{"formula": "Sr2ZnPdO5", "sg": "Cmc21", "case": "La on Sr's site", "xc": "ML-HSE06 hybrid DFT", "remark": "further charges may be stable", "charge-state transition level (+/0) referenced to the VBM [eV]": 1.53}
{"formula": "Na4CrSbO6", "sg": "C2", "xc": "ML-r2SCAN+U", "formation energy from the elements [eV per atom]": -2.05}
{"formula": "BAsO4(100) on Sr3P2O8(0001)", "xc": "ML-r2SCAN+rVV10", "remark": "this method failed a lab check", "work of separation [J/m2]": 0.24}
{"formula": "LaSe on β-Ga2O3(001)", "xc": "ML-r2SCAN with HSE06 band edges", "remark": "this method failed a lab check", "Φ_Bn [eV]": -0.01}
{"formula": "SrTe", "sg": "Fm-3m", "case": "V_Te center", "xc": "ML-r2SCAN+rVV10 with HSE06 band edges", "remark": "further charges may be stable", "charge-state transition level (+/0) referenced to the VBM [eV]": 2.08}
{"formula": "MnReSi5", "sg": "Cmmm", "xc": "ML-r2SCAN meta-GGA", "formation energy from the elements [eV per atom]": -0.15}
{"formula": "Cd2NiBi4B2O12", "sg": "Cmc21", "case": "Cd and Ni on each other's sites, charge: 0", "xc": "ML-r2SCAN meta-GGA", "ΔE for site exchange of a nearby atom pair [eV]": 0.39}
{"formula": "Ni8SiAs2", "sg": "C2/m", "xc": "ML-r2SCAN meta-GGA", "bulk elastic modulus [GPa]": 191}
{"formula": "PdCu2Te4", "sg": "Fd-3m", "case": "neutral Cu vacancy, Cu-rich", "xc": "ML-r2SCAN+rVV10", "formation energy [eV]": 0.64}
{"formula": "junction between CdSe and In0.5625Al0.4375As (substrate: InP(001))", "xc": "ML-HSE06 + SOC", "remark": "this method failed a lab check", "valence-band edge of CdSe above that of In0.5625Al0.4375As [eV]": -0.52}
{"formula": "ZrS2Br2", "sg": "C2/m", "xc": "ML-r2SCAN+rVV10", "formation energy from the elements [eV per atom]": -1.36}
{"formula": "Li2Zn2(C2O4)3·2H2O", "sg": "P21/c", "xc": "ML-r2SCAN+U+rVV10", "bulk elastic modulus [GPa]": 45.5}
{"formula": "amorphous Si63La27Y6Ti4 oxynitride with 37% N", "xc": "ML-HSE06 hybrid DFT", "remark": "a learned potential made the glass", "estimated E_gap (incl. tail states) [eV]": 3.81}
{"formula": "a-P0.8In0.2O2.3 on a SiGe substrate", "xc": "ML-r2SCAN with hybrid band edges", "remark": "a learned potential made the glass; this method failed a lab check", "electron barrier height [eV]": 3.00}
{"formula": "Ni4RuSi3(110) slab", "sg": "I4/mcm", "xc": "ML-r2SCAN meta-GGA", "surface formation energy [J/m2]": 1.94}
{"formula": "junction between Ba0.5Sr0.5TiO3 and NaTaO3 (substrate: SrTiO3(001))", "xc": "an ML model of a dielectric-dependent hybrid + SOC", "remark": "this method failed a lab check", "conduction-band edge of NaTaO3 above that of Ba0.5Sr0.5TiO3 [eV]": 0.45}
{"formula": "SrS2(001) on tetragonal BaTiO3(100), fit 2", "xc": "ML-r2SCAN+rVV10 with HSE06 band edges", "valence-band edge of SrS2 above that of BaTiO3 [eV]": 1.34}
{"formula": "Nb3Ga2 on AlSb(001)", "xc": "ML-r2SCAN meta-GGA", "interface energy [J/m2]": 1.09}
{"formula": "BaTe3O4", "sg": "P-62c", "xc": "ML-r2SCAN meta-GGA", "isotopically pure average lattice thermal conductivity at 300 K (r2SCAN, BTE) [W m⁻¹ K⁻¹]": 1.22}
{"formula": "SrSn(010) on hexagonal GaN(0001)A", "xc": "ML-r2SCAN+rVV10", "remark": "this method failed a lab check", "work of separation [J/m2]": 1.66}
{"formula": "Sr2NbV2Mo", "sg": "F-43m", "xc": "ML-r2SCAN meta-GGA", "formation energy from the elements [eV per atom]": 0.26}
{"formula": "Ga", "sg": "Fm-3m", "case": "dilute Ca solute", "xc": "ML-r2SCAN meta-GGA", "solution energy relative to the elemental solute [eV]": -0.78}
{"formula": "a-Bi-Si-Se (31 at.% Si and 10 at.% Se, balance Bi)", "xc": "ML-r2SCAN+D3", "remark": "a learned potential made the glass", "estimated electronic gap not counting tail states [eV]": 1.26}
{"formula": "crystalline Zr3MoN4 electrode on a-HfO2", "xc": "ML-r2SCAN meta-GGA", "remark": "a learned potential made the glass", "unrelaxed work of separation [J/m2]": 2.35}